At the ML-r²SCAN level, Zr6Ta2VZn3Pt4 (Fm-3m) shows a plasma frequency ω$_p$ of 1.98 eV.
According to ML-r²SCAN, CuAgAl (I4mm) has a plasma frequency ω$_p$ of 7.71 eV.
At the ML-r²SCAN level, ordered Ba$_{0.625}$Ca$_{0.375}$ (P4/mmm) shows a plasma frequency ω$_p$ of 1.79 eV.
At the ML-r²SCAN level, Hf$_6$Zr$_9$Zn$_{10}$Cu$_{15}$ (Cmce) shows a plasma frequency ω$_p$ of 2.12 eV.
According to ML-r²SCAN, YGe$_6$Au$_6$ (Immm) has a plasma frequency ω$_p$ of 4.00 eV.
At the ML-r²SCAN level, ThCo$_4$Ga (P-6m2) shows a plasma frequency ω$_p$ of 3.37 eV.
According to ML-r²SCAN, Ce$_4$Y$_2$Ta$_4$P$_6$N (Immm) has a plasma frequency ω$_p$ of 2.21 eV.
At the ML-r2SCAN, from the Fermi surface level, LiCu$_7$Pd$_2$S$_8$ (I-42m) shows a mean free-carrier plasma frequency ω$_{pl}$ of 2.57 eV.